Estimates, from a fitted model

-- ML-estimated Debye temperature θ_D of Ce2Re3Ge5 [P4/mnc, tetragonal] is 297 kelvins
ML-estimated Debye temperature Θ_D (ErFeSb [F-43m, cubic]): 351 K
Q: What is the ML-estimated Debye temperature of GePb2O4?
A: 357 K.
OK so SrRh4P12 has an ML-estimated Debye temperature of 605 K.